compound; symmetry; method; electronic polarizability α_e [Å³ per formula unit]
Au₂Bi₄TiCaSe₂S₈; C2/c; ML-r2SCAN and r2SCAN+rVV10; 77
MgSe (magnesium selenide); Pnma; ML-r2SCAN and r2SCAN+rVV10; 6.8
CuZnO₂; Cmcm; ML-PBEsol+U; 6.25
Mo₂B₄O₂₃Ta₄; P-1; ML-hybrid DFT (HSE06); 46.7
BiEuBa₃O₆; R-3; ML-DFT (r2SCAN); 26.3
PdBi₂SrO₆; R3; ML-hybrid DFT (HSE06); 22.4
Ba5Se4Te; Immm; ML-r2SCAN and r2SCAN+rVV10; 51.7
Mo₃CsI₃Cl₄; P-1; ML-hybrid DFT (HSE06); 43.2
HfSr₂O₃F₂; P4/nmm; ML-DFT (r2SCAN); 11.6
CaGeAsP; I2₁2₁2₁; ML-DFT (r2SCAN); 17.1
Rb2CrO4; Pnma; ML-hybrid DFT (HSE06); 10.9
MgF₂ (magnesium difluoride); I4₁/amd; ML-hybrid DFT (HSE06); 2.49
CdLaNO; P4/nmm; ML-hybrid DFT (HSE06); 9.7
BiAcTe₃; R3m; ML-hybrid DFT (HSE06); 35.1
Ba4Bi6O12Se; I-43m; ML-DFT (r2SCAN); 70
UKO₃; Pnma; ML-hybrid DFT (HSE06); 9.7